According to ML-r²SCAN+rVV10, the (110) surface of Ti2VTe6Se3 (Im-3m) has an electron work function of 5.03 eV. According to ML-r2SCAN meta-GGA, Y2RuAl3 (01-12) (No. 166) has an electron work function of 3.47 eV. According to ML-r2SCAN meta-GGA, Cs3Ti5O11 (10-1) (No. 11) has an electron work function of 1.87 eV. At the ML-r2SCAN meta-GGA level, HoZn3 (100) (No. 62) shows an electron work function of 3.60 eV. According to ML-r2SCAN meta-GGA, La3Cu4Ga4 (101) (No. 71) has an electron work function of 2.82 eV. According to ML-r2SCAN meta-GGA, Th5Ga2Sb2 (311) (No. 64) has an electron work function of 3.41 eV. According to ML-r2SCAN meta-GGA, AlGaPdPt3Au3 (010) (No. 12) has an electron work function of 5.03 eV. According to ML-r2SCAN meta-GGA, PdAg4Au7 (001) (No. 2) has an electron work function of 4.89 eV. According to ML-DFT (PBEsol), Sc6Ge5 (010) (No. 72) has an electron work function of 4.38 eV. At the ML-r2SCAN meta-GGA level, Ba5B3N6 (100) (No. 229) shows an electron work function of 2.19 eV. At the ML-r²SCAN+rVV10 level, Sc2ZrLa2 (0001) (No. 164) shows an electron work function of 3.16 eV. At the ML-r2SCAN meta-GGA level, SrRh2 (114) (No. 141) shows an electron work function of 3.13 eV.